1. (La,Pa)O_x-inserted amorphous SiO2/HfO2 (inserted cations: 50% La, 50% Pa): ML-r2SCAN (remark: a learned potential made the glass; this method failed a lab check; the HfO2 is largely crystalline) threshold shift -0.347 V
2. Na3FeHP2O8 (space group P-1): ML-r2SCAN+U formation energy -2.29 eV per atom
3. a-Ge0.15As0.32Te0.42Se0.11: ML-r2SCAN+D3 (remark: a learned potential made the glass) formation energy 0.07 eV/atom
4. Rh2P/SiGe (100) interface: ML-r2SCAN interface energy 0.47 J/m²
5. Mg3MoN4 (space group P-62m): ML-r2SCAN predicted band gap 1.10 eV
6. FeAsO4 (space group P2), (110) facet, from the bulk band edges: ML-HSE06 ionization potential 9.92 eV
7. Y2Rh2MgSn (space group P3m1), neutral vacancy on the Sn sublattice (VSn), Sn-rich: ML-r2SCAN+rVV10 formation energy 2.86 eV
8. Pt2HgGeTeS3 (space group Cm): ML-HSE06 electronic permittivity 13.9
9. Ca2CuGa (space group R3m): ML-PBEsol resistivity at 300 K 25.9 μΩ cm
10. a-Ni0.09Ge0.24Te0.49Se0.18: an ML model of a learned potential density 4.97 g/cm³
11. InxGa1−xAs (x = 0.5625)/In0.6875Ga0.3125As0.5P0.5 heterostructure, (110) orientation, at the in-plane lattice constant of InAs: ML-HSE06 + SOC (remark: this method failed a lab check) hole barrier from the first layer into the second 0.14 eV
12. InC2H6SCl (space group P2_1/c), (011) facet: ML-r2SCAN+rVV10 surface energy 0.17 J/m²
13. Li3MnGaTiO6 (space group C2): ML-r2SCAN+U bulk modulus 126 GPa
14. Sc5Si10PC8 (space group P6_3/mcm): ML-r2SCAN mean linear thermal expansion at 300 K 6.6 ppm/K
15. Ti7NbAl16Zn8 (space group Cmmm), (201) facet: ML-r2SCAN surface energy 1.62 J/m²
16. DyP3Al4O12 (space group P21/m): ML-HSE06 electronic permittivity 3.21